Estimates for ideal, clean interfaces

1. NdCd(100) [Pm-3m] on an Ir3Ge7(100) [Im-3m] substrate: estimated r²SCAN+rVV10 work of separation 3.08 J/m²
2. Pt2Si(100) [I4/mmm] on a MnPt(110) [P4/mmm] substrate: estimated r²SCAN+rVV10 work of separation 3.36 J/m²
3. YP(100) [Fm-3m] on a NdHg(100) [Pm-3m] substrate: estimated r²SCAN+rVV10 work of separation 1.51 J/m²
4. NiAs(10-10) [P63/mmc] on a PtS(101) [P42/mmc] substrate: estimated r²SCAN+rVV10 (remark: this method failed a lab check: work of separation) work of separation 1.2 J/m²